These calculated values have been blurred a little, so none is exact

Within approximate HSE06, F on O's site next to interstitial F in monoclinic ZrO2 (P21/c) (remark: F_O–F_i can rearrange into a lower defect; F_i can rearrange into a lower defect) is found to have a binding energy (positive if they attract) (Fermi level at mid-gap) of 0.55 eV.
O-site N neighboring Ga-site Sn (N_O–Sn_Ga) in IGZO (P2/m, no. 10) (ordered alloy structure) was studied in approximate HSE06, where its binding energy (positive if they attract) (between neutral defects) equals 1.89 eV.
Within approximate HSE06, In-site Zn neighboring interstitial F (Zn_In–F_i) in bixbyite indium oxide (remark: Zn_In–F_i(0) can rearrange into a lower defect; the host may rearrange around Zn_In–F_i(0); Zn_In–F_i can rearrange into a lower defect) is found to have a transition level above valence band (0/-1) of 0.9 eV.
Within approximate HSE06, Si migration by the vacancy mechanism in La2O3 (P-3m1) (hexagonal, on La's site, paired with a vacancy of La, charge -2) (remark: The lowest form's or the saddle's largest moves, in the smaller cell and then in HSE06, add up to over 0.8 Å, so HSE06's value is less sure) is found to have a migration barrier (within the (0 0 1) plane) of 1.99 eV.
C-site S neighboring interstitial O (S_C–O_i) in 4H-silicon carbide (P63mc, no. 186) was studied in approximate HSE06, where its binding energy (positive if they attract) (between neutral defects) equals 2.19 eV.
Hf-site Ti neighboring an O-site vacancy (Ti_Hf–V_O) in hafnium oxide (Pca21, no. 29) was studied in approximate HSE06, where its transition level above valence band (-1/-2) equals 5.16 eV.
Within approximate HSE06, Al-site Hf neighboring Al-site Ti (Hf_Al–Ti_Al) in wurtzite aluminum nitride is found to have a binding energy (positive if they attract) (Hf_Al(+1) + Ti_Al(+1) → Hf_Al–Ti_Al(+2)) of -0.9 eV.
Within approximate HSE06, Zn-site Cu neighboring Zn-site In (Cu_Zn–In_Zn) in wurtzite zinc oxide is found to have a binding energy (positive if they attract) (Cu_Zn(0) + In_Zn(+1) → Cu_Zn–In_Zn(+1)) of -0.41 eV.
Interstitial Ar diffusion in zinc-blende boron nitride (q = 0) was studied in approximate r2SCAN, where its migration barrier (in all three dimensions) equals 1.21 eV.
H migration by the interstitial mechanism in SnO2 (P42/mnm) (rutile, charge +1) was studied in approximate HSE06, where its migration barrier (along [0 0 1]) equals 0.81 eV.
An O-site vacancy neighboring a Si-site vacancy (V_O–V_Si) in zircon-type ZrSiO4 was studied in approximate HSE06 (remark: v_O–v_Si(+2) can rearrange into a lower defect; the host may rearrange around v_O–v_Si(+2); v_O–v_Si can rearrange into a lower defect; v_Si(0) can rearrange into a lower defect; the host may rearrange around v_Si(0); v_Si can rearrange into a lower defect), where its binding energy (positive if they attract) (v_O(+2) + v_Si(0) → v_O–v_Si(+2)) equals 3.27 eV.
Within approximate HSE06, N-site C neighboring interstitial O (C_N–O_i) in β-silicon nitride (P63/m, no. 176) is found to have a binding energy (positive if they attract) (C_N(+1) + O_i(+1) → C_N–O_i(+2)) of 2.84 eV.